La7Al8CeO24 (space group R32), (01-12) surface | ML-r²SCAN | surface energy 1.5 J/m²
GaAsSb (93.75% Sb)/In0.8125Al0.1875As0.4375P0.5625 interface (substrate: InP(001)) | ML-HSE06 + spin-orbit coupling (remark: this method failed a lab check) | hole barrier from the first layer into the second 1.1 eV
PbFe(SO4)2 (space group C2/m) | ML-HSE | estimated band gap 4.0 eV
Ca5Al2N4 (100) surface (space group Cmce) | ML-RPBE | adsorption energy of C by RPBE 2.9 eV
amorphous Sn49Mg38Al13 oxide | ML-r2SCAN+rVV10 (remark: a learned potential made the glass) | density 5.2 g/cm³
SeAg8 (110) surface (space group I4/mmm) | ML-r²SCAN | surface energy 0.7 J/m²
Zn2Ge2AsP3 (space group C2), P on As's site, in the growth that favours it most | ML-r2SCAN with HSE06 band edges (remark: further charges may be stable) | formation energy with Fermi level in mid gap -0.1 eV
MnRh2S4 (space group Fd-3m) | ML-r²SCAN (remark: without LO-TO splitting) | top optical phonon 377 cm⁻¹
Ho7Bi12IrPt6S36 (space group Cm) | ML-r2SCAN+rVV10 (remark: 4f levels left out) | estimated band gap 0.6 eV
La3N (space group R-3m) | ML-r²SCAN | energy of formation -0.7 eV per atom
SrNiCr2O8 (space group R-3) | ML-r2SCAN+U (remark: without LO-TO splitting) | top optical phonon 966 cm⁻¹
La2Y2Mg2V2CoMo2 (space group F-43m) | ML-r²SCAN | bulk modulus 68 GPa
Co3Ta on amorphous HfSiO4 | ML-r²SCAN (remark: a learned potential made the glass) | unrelaxed work of separation 1.6 J/m²
Mg2CuS3 (001) surface (space group Immm) | ML-r²SCAN | work function 5.4 eV
Ba3Cr2O6 (space group R-3c) | ML-r2SCAN+U+rVV10 | shear modulus 58 GPa
cubic AlAs(110) deposited on CaF2-type NiSi2(110) | ML-r2SCAN+rVV10 (remark: this method failed a lab check) | work of separation 1.6 J/m²
monolayer Sb2Te3 on Pt3Sn(111) | ML-r2SCAN+rVV10 with HSE06 band edges (remark: this method failed a lab check) | electron barrier 0.0 eV
InAsP (37.5% P)/GaAsSb (31.25% Sb) interface (substrate: GaAs0.3125Sb0.6875(110)) | ML-HSE06 + spin-orbit coupling (remark: this method failed a lab check) | hole barrier from the first layer into the second -0.4 eV
NdBeTlMo2O9 (space group P4/nnc) | ML-PBE0 (remark: 4f levels left out) | estimated band gap 5.7 eV
Ta3BeB3 (space group Imm2) | ML-r²SCAN | mean linear thermal expansion at 300 K 5 ppm/K
Li2Eu2BiSe6 (space group P-1) | ML-r²SCAN (remark: without LO-TO splitting) | top optical phonon 286 cm⁻¹
3C-SiC(110) with an α-FeSi2 overlayer | ML-r²SCAN | interface energy 2.4 J/m²
Ba4As2Te (space group P4/mmm) | ML-r2SCAN+rVV10 | hole mass 0.8 m_e
amorphous P2O5–B2O3–Ga2O3 (70 mol% P2O5, 20 mol% B2O3, 10 mol% Ga2O3) | ML-r2SCAN+rVV10 (remark: a learned potential made the glass) | formation energy -2.3 eV/atom